Machine-learning estimates (not simulated directly)

When amorphous niobium-tellurium (34 at.% Nb and 66 at.% Te) is calculated with ML-r2SCAN+rVV10 (remark: a learned potential made the glass), the modulus of elasticity is 33 GPa. When SbBe2 (001) (Pnma) is calculated with ML-r²SCAN, the surface formation energy is 0.3 J m⁻².